ML-r2SCAN+rVV10 predicts that 1L InSe supported on Bi(01-12) has an unrelaxed separation energy per unit area of 0.29 J m-2.

ML-r2SCAN+rVV10 predicts that 1L WSSe (Se side down) supported on Fe(110) has an unrelaxed separation energy per unit area of 1.19 J m-2.

ML-r2SCAN+rVV10 predicts that 1L PtS2 supported on CoSi2(110) has an unrelaxed separation energy per unit area of 1.09 J m-2.

ML-r2SCAN+rVV10 gives monolayer SnS2 on Cu3Au(111) an unrelaxed separation energy per unit area of 1.33 J m-2.

ML-r2SCAN+rVV10 predicts that 1L TiS3 supported on Ir(100) has an unrelaxed separation energy per unit area of 3.09 J m-2.

ML-r2SCAN+rVV10 gives monolayer Bi2Te3 on NiTe2 an unrelaxed separation energy per unit area of 0.29 J m-2.

ML-r2SCAN+rVV10 predicts that 1L WSSe (S side down) supported on Pd(110) has an unrelaxed separation energy per unit area of 1.51 J m-2.

ML-r2SCAN+rVV10 gives 1L GaSe supported on Ti2CCl2 an unrelaxed separation energy per unit area of 0.23 J m-2.

ML-r2SCAN+rVV10 predicts that 1L phosphorene supported on Zn(0001) has an unrelaxed separation energy per unit area of 0.55 J m-2.

ML-r2SCAN+rVV10 predicts that 1L MoSSe (Se side down) supported on Sc(0001) has an unrelaxed separation energy per unit area of 1.97 J m-2.

ML-r2SCAN+rVV10 gives monolayer PtSe2 on RhTe2 an unrelaxed separation energy per unit area of 0.38 J m-2.

ML-r2SCAN+rVV10 gives 1L SnSe supported on Cd(10-10) an unrelaxed separation energy per unit area of 0.56 J m-2.

ML-r2SCAN+rVV10 predicts that 1L SnSe2 supported on Co(10-10) has an unrelaxed separation energy per unit area of 4.91 J m-2.

ML-r2SCAN+rVV10 predicts that 1L PdSe2 supported on Ag(111) has an unrelaxed separation energy per unit area of 0.99 J m-2.

ML-r2SCAN+rVV10 gives monolayer WSSe (S side down) on Pd(111) an unrelaxed separation energy per unit area of 1.32 J m-2.

ML-r2SCAN+rVV10 gives 1L HfS2 supported on In(001) an unrelaxed separation energy per unit area of 0.45 J m-2.

ML-r2SCAN+rVV10 predicts that 1L SnS2 supported on CoSi2(111) has an unrelaxed separation energy per unit area of 0.90 J m-2.

ML-r2SCAN+rVV10 gives 1L MoS2 supported on RhTe2 an unrelaxed separation energy per unit area of 0.31 J m-2.

ML-r2SCAN+rVV10 gives 1L PtTe2 supported on Nb(110) an unrelaxed separation energy per unit area of 2.02 J m-2.

ML-r2SCAN+rVV10 gives 1L WSSe (Se side down) supported on Os(10-10) an unrelaxed separation energy per unit area of 1.35 J m-2.

ML-r2SCAN+rVV10 gives monolayer WSSe (S side down) on Tl(10-10) an unrelaxed separation energy per unit area of 0.41 J m-2.

ML-r2SCAN+rVV10 predicts that 1L WSe2 supported on VS2 has an unrelaxed separation energy per unit area of 0.35 J m-2.

ML-r2SCAN+rVV10 predicts that 1L GaTe supported on 1T-TaSe2 has an unrelaxed separation energy per unit area of 0.26 J m-2.

ML-r2SCAN+rVV10 gives monolayer MoSi2N4 on Ca2N an unrelaxed separation energy per unit area of 0.88 J m-2.